Estimates for ideal, clean interfaces

- Fm-3m ScSb(100) on C2/c Li3TaO4(001): ML-r²SCAN+rVV10 (remark: this method failed a lab check: work of separation) work of separation W_sep 1.09 J m⁻²
- R-3m PtCoO2(01-12) on Pm-3m Ti3AlC(100): ML-r²SCAN+rVV10 work of separation W_sep 3.57 J m⁻²
- orthorhombic W2C (010)/hexagonal Nb2AlC (0001): ML-r²SCAN+rVV10 work of separation W_sep 5.51 J m⁻²
- orthorhombic CaH2 (001)/orthorhombic MoO3 (100): ML-r²SCAN+rVV10 work of separation W_sep 0.74 J m⁻²
- P21/c Pd7Se2(10-1) on Pm-3m Ba3SnO(100): ML-r²SCAN+rVV10 work of separation W_sep 2.22 J m⁻²
- cubic MgPd (111)/cubic TiIr3 (100): ML-r²SCAN+rVV10 work of separation W_sep 3.77 J m⁻²
- tetragonal W2B (101)/Td-WTe2 (001): ML-r²SCAN+rVV10 work of separation W_sep 1.47 J m⁻²
- cubic Nb3Al2C (100)/pyrochlore Gd2Ti2O7 (100): ML-r²SCAN+rVV10 (remark: this method failed a lab check: work of separation) work of separation W_sep 2.15 J m⁻²
- Fd-3m LaRh2(110) on P6/mmm HfB2(0001): ML-r²SCAN+rVV10 work of separation W_sep 4.93 J m⁻²
- P-6m2 MoC(10-10) on Pna21 BiInO3(110): ML-r²SCAN+rVV10 (remark: this method failed a lab check: work of separation) work of separation W_sep 1.22 J m⁻²
- P63/mmc Tm(0001) on I4/mcm Zr2Ni(101): ML-r²SCAN+rVV10 work of separation W_sep 2.89 J m⁻²
- β-WP2 (010)/trigonal MgCl2 (0001): ML-r²SCAN+rVV10 (remark: this method failed a lab check: work of separation) work of separation W_sep 0.17 J m⁻²
- P63/mmc CrSb(10-10) on Pnma PdGe(111): ML-r²SCAN+rVV10 work of separation W_sep 1.46 J m⁻²
- Fm-3m YSe(100) on Ibam Ti6Ge5(010): ML-r²SCAN+rVV10 work of separation W_sep 1.69 J m⁻²
- Fm-3m Th(100) on P-3m1 MgI2(0001): ML-r²SCAN+rVV10 (remark: this method failed a lab check: work of separation) work of separation W_sep 0.33 J m⁻²
- hexagonal TaSi2 (10-10)/rhombohedral Ba3Nb2O8 (01-12): ML-r²SCAN+rVV10 (remark: this method failed a lab check: work of separation) work of separation W_sep 1.28 J m⁻²
- ferroelectric orthorhombic HfO2 (100)/cubic SrO (100): ML-r²SCAN+rVV10 work of separation W_sep 1.56 J m⁻²
- fcc Cu (100)/stannite Ag2ZnSnS4 (001): ML-r²SCAN+rVV10 (remark: this method failed a lab check: work of separation) work of separation W_sep 1.33 J m⁻²
- tetragonal Sn (100)/orthorhombic Ca3SiO (110): ML-r²SCAN+rVV10 (remark: this method failed a lab check: work of separation) work of separation W_sep 1.19 J m⁻²
- orthorhombic ScGe2 (010)/cubic PrN (100): ML-r²SCAN+rVV10 (remark: this method failed a lab check: work of separation) work of separation W_sep 2.25 J m⁻²
- CaCu5-type YCo5 (10-10)/cubic V3Sb (100): ML-r²SCAN+rVV10 work of separation W_sep 4.54 J m⁻²
- Imm2 Cu2GeTe3(101) on Fd-3m LuRh2(100): ML-r²SCAN+rVV10 work of separation W_sep 2.92 J m⁻²
- trigonal Ni2In3 (01-11)/cubic YH2 (111): ML-r²SCAN+rVV10 work of separation W_sep 1.51 J m⁻²
- P6/mmm NbAu2(10-11) on Fm-3m Al(100): ML-r²SCAN+rVV10 work of separation W_sep 3.04 J m⁻²